{"formula": "Bi2Te2ICl", "sg": "P3m1", "xc": "ML-r2SCAN+rVV10", "estimated least direct gap with spin-orbit coupling [eV]": 0.42}
{"formula": "Ca₄BiCl₅", "sg": "C2/m, #12", "xc": "ML-HSE", "estimated least direct gap with spin-orbit coupling [eV]": 1.72}
{"formula": "AlGa2BiPt2O10", "sg": "Pmmn", "xc": "ML-r²SCAN", "estimated least direct gap with spin-orbit coupling [eV]": 1.71}
{"formula": "ordered PtSe₀.₂₅S₀.₇₅", "sg": "P4̄m2, #115", "xc": "ML-HSE", "estimated least direct gap with spin-orbit coupling [eV]": 1.49}
{"formula": "Na₆Fe₂Si₆Se₉", "sg": "C2/c, #15", "xc": "ML-HSE", "estimated least direct gap with spin-orbit coupling [eV]": 2.11}
{"formula": "Cs₄RbNaSb₂", "sg": "P6̄m2, #187", "xc": "ML-HSE", "estimated least direct gap with spin-orbit coupling [eV]": 0.69}
{"formula": "Hg₂CS₂", "sg": "P3̄m1, #164", "xc": "ML-r2SCAN+rVV10", "estimated least direct gap with spin-orbit coupling [eV]": 0.74}
{"formula": "Fr3PSCl12", "sg": "Cm", "xc": "ML-r2SCAN+rVV10", "estimated least direct gap with spin-orbit coupling [eV]": 2.32}
{"formula": "Sr₂NiWO₆ (strontium nickel tungstate)", "sg": "C2/m, #12", "xc": "ML-GW (G0W0@r2SCAN)", "estimated least direct gap with spin-orbit coupling [eV]": 4.05}
{"formula": "Zn₄SnMo₃Se₃O₂₄", "sg": "R3c, #161", "xc": "ML-HSE", "estimated least direct gap with spin-orbit coupling [eV]": 4.29}
{"formula": "BaZn₃O₆", "sg": "Cmmm, #65", "xc": "ML-HSE", "estimated least direct gap with spin-orbit coupling [eV]": 2.61}
{"formula": "HfCdS3", "sg": "Pnma", "xc": "ML-HSE", "estimated least direct gap with spin-orbit coupling [eV]": 2.33}
{"formula": "Ag₂TiTe₃O₁₂", "sg": "C2/m, #12", "xc": "ML-HSE", "estimated least direct gap with spin-orbit coupling [eV]": 2.74}
{"formula": "Cs3K2PuO6", "sg": "C2/m", "xc": "ML-r²SCAN", "estimated least direct gap with spin-orbit coupling [eV]": 1.86}
{"formula": "SrNiO₂", "sg": "Cmcm, #63", "xc": "ML-GW (G0W0@r2SCAN)", "estimated least direct gap with spin-orbit coupling [eV]": 2.21}
{"formula": "Cs₃AsS₃", "sg": "C2/m, #12", "xc": "ML-HSE", "estimated least direct gap with spin-orbit coupling [eV]": 3.22}
{"formula": "MgAs₂O₄", "sg": "C2/m, #12", "xc": "ML-HSE", "estimated least direct gap with spin-orbit coupling [eV]": 4.66}
{"formula": "TlIBr", "sg": "I4/mmm, #139", "xc": "ML-HSE", "estimated least direct gap with spin-orbit coupling [eV]": 2.32}
{"formula": "PbCd₂Sb₂Se₆", "sg": "P1̄, #2", "xc": "ML-HSE", "estimated least direct gap with spin-orbit coupling [eV]": 1.49}
{"formula": "K₃PaTe₄", "sg": "Cmmm, #65", "xc": "ML-r2SCAN+rVV10", "estimated least direct gap with spin-orbit coupling [eV]": 0.77}
{"formula": "Rb₂CaIBr₃", "sg": "Immm, #71", "xc": "ML-r2SCAN+rVV10", "estimated least direct gap with spin-orbit coupling [eV]": 4.45}
{"formula": "K₃I₂Cl", "sg": "Immm, #71", "xc": "ML-HSE", "estimated least direct gap with spin-orbit coupling [eV]": 4.80}
{"formula": "C₆H₂₂BiI₆N₃O", "sg": "P1̄, #2", "xc": "ML-r2SCAN+rVV10", "estimated least direct gap with spin-orbit coupling [eV]": 1.87}
{"formula": "CsPb₂Br₅", "sg": "I4/mcm, #140", "xc": "ML-HSE", "estimated least direct gap with spin-orbit coupling [eV]": 3.39}